# Estimates from a network trained on simulations for materials that may not exist (not simulated directly)

Q: What does ML-r2SCAN give for SrTl2AgAsPdO8 in P-42m?
A: The me* is 0.51 m0.

Task: estimate the ML-r2SCAN result for HfAl2CaO6 in P21/m.
Answer: me* 1.70 m0

Q: What does ML-r2SCAN+U give for NpAlNiO6 in P42nm?
A: The me* is 17.8 m0.

Task: estimate the ML-r2SCAN+rVV10 result for GaPO2S2 in P222.
Answer: me* 0.79 m0

Q: What does ML-r2SCAN give for HgAg3BaP3S5 in C2/c?
A: The me* is 0.47 m0.

Q: What does ML-r2SCAN give for Fr10Rb5Hg10Br14F21 in C2?
A: The me* is 0.60 m0.

Task: estimate the ML-r2SCAN+rVV10 result for Cu2Cs2SeO in Amm2.
Answer: me* 0.54 m0

Q: What does ML-r2SCAN give for ZrCdCa2O5 in Cmc21?
A: The me* is 0.50 m0.

Task: estimate the ML-r2SCAN+rVV10 result for In2Sb2Ir2Se11 in C2/m.
Answer: me* 0.69 m0

Task: estimate the ML-HSE06 with spin-orbit coupling where it matters, over all directions result for Ga2Be3O6 in R3.
Answer: me* 0.45 m0

Task: estimate the ML-r2SCAN+rVV10 result for C2H8N4O6Zn in P-1.
Answer: me* 12.2 m0

Task: estimate the ML-r2SCAN+rVV10 result for C13H9FN4Cu4 in P-1.
Answer: me* 3.6 m0

Task: estimate the ML-r2SCAN+rVV10 result for C14H28ZnN2O12S2 in P-1.
Answer: me* 8.0 m0

Q: What does ML-r2SCAN+rVV10 give for C28H28MnN6O12 in P-1?
A: The me* is 6.2 m0.

Task: estimate the ML-r2SCAN+rVV10 result for Fe2AlN3 in P-1.
Answer: me* 3.6 m0

Task: estimate the ML-r2SCAN result for BaSiN2 in Cmce.
Answer: me* 1.09 m0

Q: What does ML-r2SCAN give for IrBa3O6 in P4/mnc?
A: The me* is 1.52 m0.

Task: estimate the ML-r2SCAN+rVV10 result for C38H28N2O8 in P-1.
Answer: me* 6.8 m0

Task: estimate the ML-r2SCAN result for Ba4Si3Ge3O16 in P21.
Answer: me* 0.49 m0

Q: What does ML-r2SCAN+rVV10 give for CaHCl2 in C2/m?
A: The me* is 1.26 m0.

Task: estimate the ML-r2SCAN result for Cs2GaP3O10 in P21/c.
Answer: me* 0.52 m0

Q: What does ML-r2SCAN+U give for LaY3ZnSiO9 in C2221?
A: The me* is 0.65 m0.

Task: estimate the ML-r2SCAN result for Ta2BaSi6Ge2O8 in P1.
Answer: me* 0.64 m0

Task: estimate the ML-r2SCAN+rVV10 result for Au2EuNa4O2F13 in P-4.
Answer: me* 40 m0

Task: estimate the ML-r2SCAN result for ZnK2H2O in Cmcm.
Answer: me* 0.56 m0

Q: What does ML-r2SCAN give for CdCaSe2 in Pmn21?
A: The me* is 0.228 m0.

Task: estimate the ML-r2SCAN result for Co2VScSb2 in R3.
Answer: me* 2.40 m0

Task: estimate the ML-r2SCAN+U result for VTiNa2Br2F7 in P-1.
Answer: me* 31 m0

Task: estimate the ML-r2SCAN+rVV10 result for CuCaLi3Te3 in I-4m2.
Answer: me* 0.47 m0

Task: estimate the ML-r2SCAN result for SrSn3F12 in C2.
Answer: me* 1.34 m0

Task: estimate the ML-r2SCAN+U result for MoFe2O6 in Pnnm.
Answer: me* 2.73 m0

Task: estimate the ML-r2SCAN+rVV10 result for O33H20 in I-4.
Answer: me* 19.9 m0